Estimates, from a fitted model

For each compound: ML-estimated thermal conductivity k [W/(m K)]; ML-estimated melting temperature [K]; ML-estimated Young's modulus [GPa]; ML-estimated volume per atom [Å³]
ErSeAs: 2.51 1880 120 21
Al0.9In0.1As: 17.7 1678 100 23
Zr0.43Ti0.57CoSb: 12.6 1743 190 17.7
ScSbTe3: 1.19 1194 48 31
Nd1.25Pr0.75S3: 1.44 1911 90 24
BeSnP2: 19.3 1393 130 19.7
Bi2La2K2Se7: 0.70 1251 44 31
Nb2MnCe3O12: 2.32 1993 170 12.8
Bi4Mn3O9: 1.81 1298 80 14.9
Ni10Nb3Y3Sb7: 9.0 1555 130 17.5
AgZnS2: 1.50 1206 53 21
Se2As2O9: 4.21 835 79 13.4
Tm2.964Pb0.036Fe5O12: 4.99 1866 190 11.6
NbY3Dy3Tb3O16: 1.76 2335 190 13.9
TiCe2Na2SiC2S12: 0.95 1083 39 22
Ca1.008Mg0.984Fe0.005Mn0.0012Co0.0018C2O6: 5.7 1318 120 10.6